ML-r2SCAN predicts that orthorhombic Ti$_{2}$MgIn$_{3}$ [Cmmm] has a reflectance (dip in reflectance) of 48.1 %.